ML-r2SCAN predicts that the (041) surface of ThIn3 [Cmcm] has a surface energy σ of 0.9 J m-2.
ML-r2SCAN predicts that a neutral N-site vacancy (VN) in Zr13Ti7In9N11 [Pm, no. 6] (nitrogen chemical potential at its upper limit) has a formation energy E_f of 4.0 eV.
ML-r2SCAN predicts that La6MgZn(105) [I4/mmm, no. 139] has an E_vac − E_F of 3.0 eV.
ML-HSE06 + spin-orbit coupling predicts that Si0.46875Ge0.5Sn0.03125/Si0.375Ge0.625, (110) orientation, at the in-plane lattice constant of Ge (remark: this method failed a lab check) has a ΔE_c (Si0.375Ge0.625 relative to Si0.46875Ge0.5Sn0.03125) of 0.0 eV.
ML-r2SCAN gives Al2MnSi(102) [P4_2/mmc, no. 131] an E_vac − E_F of 4.2 eV.
ML-r2SCAN predicts that a single Au ↔ Pt site swap in Pd5Pt6Au [Immm, no. 71] (charge: 0) has a formation energy of a close antisite pair of -0.1 eV.
ML-r2SCAN+rVV10 predicts that amorphous Ta48Ti32Hf20 oxide (remark: a learned potential made the glass) has a formation energy E_f of -3.2 eV atom⁻¹.
ML-r2SCAN+rVV10 gives a neutral Sr vacancy in Sr4Se3S [P4/mmm] (Sr-rich) a formation energy E_f of 7.4 eV.
ML-r2SCAN gives amorphous Fe74B16Mo7Ga3 (remark: a learned potential made the glass) a formation energy E_f of 0.1 eV atom⁻¹.
ML-HSE06 + spin-orbit coupling gives Si0.9375Ge0.0625/Si0.8125Ge0.1875, (001) orientation, at the in-plane lattice constant of Si (remark: this method failed a lab check) a ΔE_c (Si0.8125Ge0.1875 relative to Si0.9375Ge0.0625) of 0.0 eV.
ML-r2SCAN+rVV10 with HSE06 band edges gives a Sb-site vacancy (VSb) in Li11ZrSb5 [Cm, no. 8] (remark: further charges may be stable) a (1-/0) thermodynamic transition level above the valence band edge of 0.9 eV.
ML-r2SCAN+rVV10 with HSE06 band edges gives a H interstitial (H_i) in BiI3 [P-31m, no. 162] (remark: further charges may be stable) a (0/1+) thermodynamic transition level above the valence band edge of 1.7 eV.
ML-HSE06 + spin-orbit coupling predicts that In0.5Al0.5Sb/In0.375Al0.625Sb on GaSb(001) (remark: this method failed a lab check) has a ΔE_v (In0.5Al0.5Sb relative to In0.375Al0.625Sb) of 0.1 eV.
ML-r2SCAN+U gives InYW2O8 [P6_3cm, no. 185] a m_h* of 4 mₑ.
ML-r2SCAN predicts that a single Pt ↔ Zn site swap in Fe2Pt8Zn [C2/m, no. 12] (charge: 0) has a formation energy of a close antisite pair of 0.1 eV.
ML-r2SCAN gives YZrMnB6 [Pbam, no. 55] an estimated band gap of 0.0 eV.
an ML model of the study of adsorption in HSE06+D4 (starting from r2SCAN's structures) predicts that Ga4SnSb2Se(102) [I-42m, no. 121] has an OH adsorption energy (HSE06+D4) of -0.2 eV.
ML-r2SCAN gives Ba3La6MgTi2C12 [C2/m] a rigidity modulus of 29 GPa.
ML-r2SCAN predicts that ScTaIr2Sb2 [I-42d, no. 122] has a m_h* of 0.6 mₑ.
ML-r2SCAN+rVV10 predicts that a film of Ag2SeO4 (011) (Fddd) on AlSb (100) (F-43m) (remark: this method failed a lab check) has a work of separation (WoS) of 2.0 J m-2.
ML-r2SCAN+rVV10 on a learned potential's paths gives Cu migration by the vacancy mechanism in BaCuScTe2Se [Cmcm] (charge: 1, path: the easiest) a migration energy barrier of 1.1 eV.
ML-r2SCAN gives Rh4S(102) [P-42_1c, no. 114] a DFT-r2SCAN adsorption energy of atomic sulfur of -2.3 eV.
ML-r2SCAN with HSE06's shift predicts that non-crystalline In2O3-Al2O3-La2O3 (28 mol% Al2O3 and 17 mol% La2O3, balance In2O3) (remark: a learned potential made the glass; this method failed a lab check) has an estimated optical gap E_opt from Tauc extrapolation of 3.2 eV.
ML-HSE06 predicts that Sn3Sb2O8 [C2/c, no. 15] has an estimated band gap of 2.9 eV.